Estimated by a model fitted to DFT

| Crystal | Symmetry | Case | Method | Result |
|---|---|---|---|---|
| wurtzite AlN | - | Hf at an Al site paired with substitutional Sb on the Al sublattice | ML-estimated HSE06 | association energy for Hf_Al(0) + Sb_Al(0) → Hf_Al–Sb_Al(0) 1.07 eV |
| β-Si3N4 | P63/m | Sn in place of one Si atom next to a V_N vacancy | estimated HSE06 | binding energy (positive if they attract) (Sn_Si(0) + v_N(+3) → Sn_Si–v_N(+3)) 0.86 eV |